Estimates for ideal, clean interfaces

Within ML-r2SCAN+rVV10, R-3m PtCoO2(0001) on Pm-3n Nb3Ge(111) is found to have a W_sep of 6 J m-2. the monoclinic Y2MoO6(100)/tetragonal SrWO4(001) interface was studied in ML-r2SCAN+rVV10, where its W_sep equals 1.17 J m-2. a V(110)/orthorhombic perovskite-type CaSnO3(001) stack was studied in ML-r2SCAN+rVV10 (remark: this method failed a lab check: a work of adhesion's change between two substrates), where its W_sep equals 4.47 J m-2. an Al(111)/MnP-type NiSi(011) stack was studied in ML-r2SCAN+rVV10 (remark: this method has passed no lab check, and failed one on pairs that react), where its W_sep equals 2.33 J m-2.